Properties predicted by machine learning for real and hypothetical materials:

Dy2Zn (space group #62), (010) face / ML-PBEsol / surface energy 1.23 J/m²